Estimated by a model fitted to DFT

| crystal | space group | case | theory | result |
|---|---|---|---|---|
| A-type La2O3 | - | Be_La-In_La pair | ML-estimated HSE06 | binding energy when E_F lies at the conduction band's bottom -0.14 eV |
| tetragonal SnO | - | Mo_Sn-Nb_Sn pair | estimated HSE06 | binding energy (positive if they attract) (Mo_Sn(+2) + Nb_Sn(+1) → Mo_Sn–Nb_Sn(+3)) -0.4 eV |
| bulk 2H-MoS2 | - | extra, interstitial Li atom beside interstitial Cl | ML-HSE06 | fixed-charge binding energy (q = 0) 0.73 eV |
| 4H-SiC | P63mc | Cr_i interstitial beside scandium replacing a carbon atom | ML-HSE06 | binding energy of the +1 complex 1.76 eV |
| diamond cubic Si | - | interstitial Mn beside an extra, interstitial Li atom | estimated HSE06 | energy gain upon Li_i(+1) + Mn_i(0) → Li_i–Mn_i(+1) 0.3 eV |
| zinc-blende BAs | - | nearest-neighbour configuration of the As vacancy and Al on the B sublattice | ML-estimated HSE06 | stabilization energy of the pair in Al_B(0) + v_As(-1) → Al_B–v_As(-1) 1.45 eV |
| zircon (ZrSiO4) | - | Ga in place of one Si atom next to a Fe interstitial | ML-HSE06 | energy released by the reaction Ga_Si(-1) + Fe_i(0) → Ga_Si–Fe_i(-1) 0.25 eV |
| germanium | - | complex of a Ga_Ge substitution and a Ni atom at an interstitial site | estimated HSE06 | binding energy (positive if they attract) (between neutral defects) 0.39 eV |
| monoclinic HfO2 | - | complex of Fe at an interstitial site and the W_Hf substitutional defect at nearest-neighbour separation | ML-predicted HSE06 | neutral-state association energy 0.42 eV |
| α-quartz SiO2 | - | Zn substituting for Si as a nearest neighbour of interstitial F | ML-predicted HSE06 | neutral complex dissociation energy 1.4 eV |
| α-GaN | - | Sr at a Ga site next to a Zn_Ga substitution | ML-estimated HSE06 | charge-conserving binding energy for Sr_Ga(+1) + Zn_Ga(0) → Sr_Ga–Zn_Ga(+1) 0.78 eV |
| β-Si3N4 | - | 1NN complex of O at a site normally held by N with substitutional P on the N site | ML-HSE06 | binding energy (positive if they attract) (Fermi level at the conduction band's bottom) 0.01 eV |